Surrogate-model predictions

[ML-r²SCAN+rVV10] monoclinic Ge11H10I2O3 (space group P21): ΔHf = -0.3 eV/atom
[ML-HSE06 with spin–orbit coupling] Al0.3125In0.6875As0.4375P0.5625/InP on InP(001) (remark: this method failed a lab check): conduction band offset (InP relative to Al0.3125In0.6875As0.4375P0.5625) = -0.2 eV
[ML-r²SCAN] crystalline Ni3Ti gate on a-ZrO2, with 2 interfacial O atoms per nm² (remark: a learned potential made the glass): unrelaxed work of adhesion = 3.9 J/m²
[ML-r²SCAN+rVV10 with HSE06 band edges] NbGe2 (10-10)/InAs (110) Schottky contact (remark: this method failed a lab check): Schottky barrier Φn = -0.3 eV
[ML-r²SCAN] tetragonal Co4FeZrSi2 (3 1 2) (space group P4/mmm): specific surface energy = 2.5 J/m²
[an ML model of a dielectric-dependent hybrid with spin–orbit coupling] BaSnO3/Ba0.5Pb0.5ZrO3 heterojunction (substrate: Ba0.5Ca0.5ZrO3(001)) (remark: this method failed a lab check): conduction band offset (Ba0.5Pb0.5ZrO3 relative to BaSnO3) = 2.2 eV
[ML-r²SCAN] orthorhombic Co6MnTi5 (1 1 0) (space group Cmmm): vacuum work function = 3.8 eV
[ML-r²SCAN] OsB2/Si (001), with Pd segregation: interfacial energy = 1.1 J/m²
[an ML model of the study of adsorption in HSE06 (starting from r²SCAN's structures)] hexagonal YAlSi24Ni7 (10-10) (space group P6/mmm): E_ads of OH (HSE06) = -1.2 eV
[ML-r²SCAN+rVV10] orthorhombic potassium calcium triiodide (space group Pnma): shear modulus = 8 GPa
[ML-r²SCAN] orthorhombic NbMgB4 (0 0 1) (space group Pmma): specific surface energy = 2.2 J/m²
[ML-r²SCAN] hexagonal Sn2Cu4Ti3 (space group P-62m): incompressibility = 128 GPa
[an ML model of the study of adsorption in HSE06 (starting from r²SCAN's structures)] cubic Ir7Ag (1 1 1) (space group Fm-3m): adsorption energy E_ads of H at the HSE06 level = -0.7 eV
[ML-r²SCAN] amorphous Si78Ca9Ti7Na6 oxide (remark: a learned potential made the glass): total dielectric constant (electronic + ionic) = 5.3
[ML-r²SCAN] triclinic InSb3O14P2 (0 1 1) (space group P1), from the bulk band edges: valence band maximum below the vacuum level = 8.7 eV
[ML-r²SCAN] orthorhombic Zn2VEu3 (1 0 1) (space group Pnma): vacuum work function = 2.6 eV